# A fitted model's guesses for materials that may not exist (not calculations)

Calculations on GaP/GaAs0.9375Sb0.0625 on GaAs(001) with ML-HSE06 + SOC (remark: this method failed a lab check) yield an electron barrier from the first layer into the second of -0.06 eV.
Calculations on the ZnS<sub>0.25</sub>Se<sub>0.75</sub>/In<sub>0.75</sub>Al<sub>0.125</sub>Ga<sub>0.125</sub>As heterojunction, (001) orientation, at the in-plane lattice constant of InP with ML-HSE06 + SOC (remark: this method failed a lab check) yield an electron barrier from the first layer into the second of -0.54 eV.
With ML-HSE06 + SOC, we obtain for the In<sub>0.0625</sub>Ga<sub>0.9375</sub>As<sub>0.875</sub>Sb<sub>0.125</sub>/InP heterojunction, (001) orientation, at the in-plane lattice constant of InSb (remark: this method failed a lab check) an electron barrier from the first layer into the second of 0.44 eV.
Calculations on the AlSb/In<sub>0.9375</sub>Al<sub>0.0625</sub>As<sub>0.8125</sub>Sb<sub>0.1875</sub> heterojunction, (001) orientation, at the in-plane lattice constant of GaSb with ML-HSE06 + SOC (remark: this method failed a lab check) yield an electron barrier from the first layer into the second of -1.29 eV.
With ML-HSE06 + SOC, we obtain for the ZnTe/Hg<sub>0.125</sub>Zn<sub>0.875</sub>Se<sub>0.1875</sub>Te<sub>0.8125</sub> heterojunction, (001) orientation, at the in-plane lattice constant of GaSb (remark: this method failed a lab check) an electron barrier from the first layer into the second of -0.51 eV.
With ML-HSE06 + SOC, we obtain for the In<sub>0.375</sub>Al<sub>0.625</sub>As<sub>0.9375</sub>Sb<sub>0.0625</sub>/MgS heterojunction, (110) orientation, at the in-plane lattice constant of AlAs<sub>0.875</sub>Sb<sub>0.125</sub> (remark: this method failed a lab check) an electron barrier from the first layer into the second of 0.26 eV.
Calculations on In0.5625Al0.4375P/GaAs on In0.375Ga0.625P(001) with ML-HSE06 + SOC (remark: this method failed a lab check) yield an electron barrier from the first layer into the second of -0.12 eV.
With ML-HSE06 + SOC, we obtain for MgS/GaAs0.4375Sb0.5625 on GaAs(001) (remark: this method failed a lab check) an electron barrier from the first layer into the second of -0.41 eV.